ML-HSE06 gives KSrSbF$_6$ in P-6 an estimated energy band gap of 6.01 eV.